# Approximate values from a learned model for possibly hypothetical materials (not simulated directly)

We ran ML-r²SCAN+rVV10 with HSE06 band edges on cubic InP(111)B covered by triclinic In4Sn3O12(001) and found that its Ev(In4Sn3O12) - Ev(InP) is -2.4 eV. When Pb2Cu(PO4)2 [C2/m] is calculated with ML-r²SCANh, the estimated energy band gap is 3.2 eV. We ran ML-r2SCAN on Ir as a dilute alloying solute in tin (Sn) [I4_1/amd] and found that its dissolution energy from the elemental solute is 0.2 eV. When Ca3Rh [P6_3/m] is calculated with ML-r2SCAN, the compression modulus is 29 GPa. When Ag3(PF6)Cl2 [C2/m] is calculated with ML-r2SCAN, the effective mass of electrons is 0.5 m_e. When the In0.25Al0.1875Ga0.5625As/Al0.5625Ga0.4375As0.6875P0.3125 heterojunction, pseudomorphic on AlP(001) is calculated with ML-HSE06+SOC (remark: this method failed a lab check), the Ev(In0.25Al0.1875Ga0.5625As) - Ev(Al0.5625Ga0.4375As0.6875P0.3125) is 0.5 eV. When trigonal Ta2C(10-10) on a rhombohedral RbLuS2(0001) substrate is calculated with ML-r²SCAN+rVV10 with HSE06 band edges (remark: this method failed a lab check), the electron barrier height is 3.0 eV. When a GaMo/amorphous HfO2 stack is calculated with ML-r2SCAN (remark: a learned potential made the glass), the unrelaxed interfacial separation energy per unit area is 1.0 J m-2. We ran ML-r²SCAN+U+rVV10 on a (1 1 -1) slab of ferrous metasilicate (FeSiO3) [P2_1/c] and found that its surface formation energy is 1.0 J m-2. When KC6O2N2H5S [P2_1/c] is calculated with ML-r2SCAN, the r2SCAN-calculated ε_inf is 2.9. We ran ML-r2SCAN on Cu2HgSiSe4 [I-42m] and found that its r2SCAN-calculated ε_inf is 11. We ran an ML model of a dielectric-dependent hybrid+SOC on the NaTaO3/KNb0.5Ta0.5O3 heterojunction, pseudomorphic on PrScO3(001) (remark: this method failed a lab check) and found that its Ec(KTa0.5Nb0.5O3) - Ec(NaTaO3) is -0.7 eV.